| formula | space group | case | theory | valence band maximum below the vacuum level [eV] |
|---|---|---|---|---|
| (001)-oriented BaScS2F surface | P4/nmm, No. 129 | from the bulk band edges | ML-hybrid DFT (HSE06) | 5.3 |
| (21-31)-oriented SrZr(BO3)2 surface | R-3c, No. 167 | from the bulk band edges | ML-hybrid DFT (HSE06) | 7.9 |